Estimates for ideal, clean interfaces

Task: estimate the ML-predicted r²SCAN+rVV10 result for Pm-3m ScPt(110) on P63/mmc ZrNi3(0001).
Answer: work of separation 3.44 J/m²

Q: What does ML-predicted r²SCAN+rVV10 give for Im-3m V(111) on P4/mmm TaRu(111)?
A: The work of separation is 5.36 J/m².

Task: estimate the ML-predicted r²SCAN+rVV10 result for Fm-3m Ni(100) on Fm-3m NaBr(110) (remark: this method failed a lab check: work of separation).
Answer: work of separation 0.72 J/m²

Task: estimate the ML-predicted r²SCAN+rVV10 result for the tetragonal Cr5B3(101)/rhombohedral LiCoO2(10-14) interface (remark: this method failed a lab check: work of separation).
Answer: work of separation 3.1 J/m²